Surrogate-model predictions

Within ML-predicted HSE06, O on C's site next to Ti on Si's site in 3C-SiC in F-43m (remark: shallow levels aren't counted) is found to have a +2/+1 level below the conduction band minimum of 0.52 eV.
The Cu interstitial adjacent to substitutional Al on the Hf site in monoclinic HfO2 in P21/c was studied in ML-HSE06 (remark: shallow levels aren't counted), where its transition level above valence band (0/-2) equals 5.15 eV.